formula & symmetry & theory & hydrostatic bulk modulus [GPa] \\
\hline
tetragonal HgAl2SiAs4 & I-42m, No. 121 & ML-r²SCAN+rVV10 & 74 \\
Zr3Ni2Al3 & P-62m & ML-r2SCAN & 128 \\
tetragonal Y2Mo2Os & I4/mmm, No. 139 & ML-r2SCAN & 119 \\
monoclinic Y2Ti3Te3O14 & P21/c, No. 14 & ML-r²SCAN+U & 70 \\
Sn6AlPt & I4/mmm & ML-r2SCAN & 64 \\
hexagonal La3KGeS7 & P63, No. 173 & ML-r2SCAN & 54 \\
Ta5W11 & P4/mmm & ML-r2SCAN & 283 \\
CaBiGaAl2O7 & Cmm2 & ML-r2SCAN & 128 \\